Machine-learning estimates, not calculations

crystal; functional; remark; W_sep [J m⁻²]
orthorhombic MgTi₂O₅ (001) with a hexagonal Re (0001) overlayer; ML-estimated r2SCAN+rVV10; this method failed a lab check: work of separation; 1.86
rhombohedral RbSmO₂ (0001) with a cubic Cr (111) overlayer; ML-estimated r2SCAN+rVV10; this method failed a lab check: work of separation; 0.37
tetragonal Pd₄Se (001) with a cubic ZrB₁₂ (100) overlayer; ML-estimated r2SCAN+rVV10; -; 4.02
orthorhombic Ca₃Ti₂O₇ (100) with a tetragonal CaGeN₂ (001) overlayer; ML-estimated r2SCAN+rVV10; -; 2